{"formula": "AmCl3Rb", "sg": "P4/mbm, No. 127", "xc": "ML-r²SCAN+rVV10 shifted to the HSE06 gap", "refractive index at 589 nm (along c)": 1.88}
{"formula": "In2Ni3Te6", "sg": "R3, No. 146", "xc": "ML-r²SCAN shifted to the HSE06 gap + SOC", "refractive index at 589 nm (along c)": 3.83}